Surrogate-model predictions

Within surrogate r²SCAN+rVV10, MgAu(100) with a cobalt monogermanide (001) overlayer is found to have a work of separation of 2.7 J/m². silver bromide (111) with a niobium disilicide (0001) overlayer was studied in surrogate r²SCAN+rVV10 (remark: this method failed a lab check: work of separation), where its work of separation equals 1.4 J/m². Within surrogate r²SCAN+rVV10, lead chloride (001) with a HgIn(01-12) overlayer (remark: this method failed a lab check: work of separation) is found to have a work of separation of 0.3 J/m². I4/mmm TiH2(101) on C2/m NbAs2(10-1) was studied in surrogate r²SCAN+rVV10, where its work of separation equals 1.6 J/m².